{"formula": "Fe1 O4 Re3", "sg": "P2/m, no. 10", "xc": "ML-r2SCAN", "free-carrier plasma frequency [eV]": 3.30}
{"formula": "α-Ga₂O₃(0001) contacted by PtCoO₂", "xc": "ML-r2SCAN", "interfacial energy σ [J m-2]": 0.02}
{"formula": "AgNbO3/KNb0.5Sb0.5O3 on SrTiO3(001)", "xc": "an ML model of a dielectric-dependent hybrid + SOC", "remark": "this method failed a lab check", "valence band offset E_v(first layer) − E_v(second layer) [eV]": 1.33}
{"formula": "Hf1 Ni6 O14 V3", "sg": "Pmn2₁, no. 31", "xc": "ML-r2SCAN+U and HSE06", "ε_∞": 5.06}
{"formula": "F1 Ge4 K5 O16 Pr4", "sg": "P1̄, no. 2", "xc": "ML-r2SCAN", "CBM effective mass [m₀]": 0.52}
{"formula": "amorphous Sc₀.₄₅Ga₀.₄₁Ge₀.₁₄ alloy", "xc": "ML-r2SCAN", "remark": "a learned potential made the glass", "static relative permittivity": 16.9}
{"formula": "Ge1 La2 Li2 S6", "sg": "Cc, no. 9", "xc": "ML-r2SCAN", "high-frequency dielectric constant ε_∞ (r2SCAN)": 5.52}
{"formula": "Cu1 Ge1 Sc1", "sg": "P6̄2m, no. 189", "case": "neutral Ge vacancy, Ge-rich limit", "xc": "ML-r2SCAN", "formation energy [eV]": 2.76}